According to ML-r²SCANh, FrGa2RhS5 (Fd-3m) has a formation energy of -0.91 eV per atom.
At the ML-r2SCAN level, Cu2HfZr2 (R-3m) shows a formation energy of -0.08 eV per atom.
According to ML-r²SCAN+rVV10, C17H20BNZn (P-1) has a formation energy of -0.04 eV per atom.
At the ML-r2SCAN level, Sc2VZnIn2Ir (I41/amd) shows a formation energy of -0.54 eV per atom.
At the ML-r2SCAN level, Cs2Ca2Si6O18·2H2O (P21/c) shows a formation energy of -2.51 eV per atom.
According to ML-r2SCAN, Ti12Si17As7 (Amm2) has a formation energy of -0.60 eV per atom.
According to ML-r²SCAN+rVV10, RbFeNpS3 (P21/m) has a formation energy of -1.47 eV per atom.
According to ML-r2SCAN, CdGa5S8 (F-43m) has a formation energy of -0.69 eV per atom.